Compound; Symmetry; Case; Theory; Remark; Formation energy with the Fermi level at midgap [eV]
Al1 Bi1 O3; No. 26; Al-on-Bi antisite defect, in the growth environment that most promotes this defect; ML-r2SCAN with HSE06 band edges; further charges may be stable; 2.40
minrecordite (C2CaO6Zn); -; Ca-site Co (Co_Ca), in the growth limit that most favours this defect; ML-r2SCAN with HSE06 band edges; further charges may be stable; 0.37
calcium molybdate; #88; O-site Co (Co_O), in the growth limit that most favours this defect; ML-r2SCAN with HSE06 band edges; further charges may be stable; 1.87
tetragonal platinum monosulfide; -; S-site Cl (Cl_S), in the growth limit that most favours this defect; ML-r2SCAN with HSE06 band edges; further charges may be stable; 1.50